Task: estimate the ML-r2SCAN+rVV10 result for glassy Ba₀.₅₅Ge₀.₂₃Sc₀.₁₆Ti₀.₀₆O₁.₃₇ (remark: a learned potential made the glass).
Answer: density 4.96 g/cm³